At the ML-r2SCAN+rVV10 shifted to the HSE06 gap level, CsY10C4I18 (space group P-1) shows a photon energy hν at the 1 per micron onset of direct absorption of 1.13 eV.